Output of a DFT surrogate for materials that may not exist (not first-principles results).

## amorphous Al68Si32 oxynitride with 49% N
ML-r2SCAN+rVV10 results
remark: a learned potential made the glass
density ρ: 3.04 g/cm^3

## KCdIBr (space group P2₁), (101̄) facet
ML-r2SCAN+D4 results
ionization potential: 4.90 eV

## CaAgBiS₃ (space group P2₁/m), neutral vacant S site (VS), sulfur chemical potential at its upper limit
ML-DFT-r2SCAN results
defect formation energy: 1.72 eV

## Sc(SeH)Se (space group P4/mnc)
ML-r2SCAN+rVV10 results
formation energy per atom: -1.16 eV/atom

## Sb2S3 (space group R-3m)
ML-r2SCAN+rVV10 results
orientation-averaged linear expansion coefficient α(300 K): 19.1 ppm/K

## TaGa₈P₇N₂ (space group P1̄), neutral vacant P site (VP), phosphorus chemical potential at its upper limit
ML-DFT-r2SCAN results
defect formation energy: 2.27 eV

## monolayer MoSSe (S side down) on VN(100)
ML-r2SCAN+rVV10 with HSE06 band edges results
remark: this method failed a lab check
n-SBH: 0.20 eV

## Cs₄KTlTaO₃ (space group R3̄m)
ML-r2SCAN+rVV10 results
formation energy per atom: -1.51 eV/atom

## PbGeBr₄ (space group P2₁)
ML-DFT-HSE06 results
estimated electronic band gap: 3.19 eV

## Hg₂SiTe₄ (space group I4̄)
ML-r2SCAN+rVV10 results
estimated electronic band gap: 0.89 eV

## Nb₁₁WB₁₂ (space group Amm2), neutral vacant B site (VB), boron chemical potential at its upper limit
ML-DFT-r2SCAN results
defect formation energy: 1.91 eV

## CrO₃ (space group I4̄3m)
ML-DFT-HSE06 results
estimated electronic band gap: 3.59 eV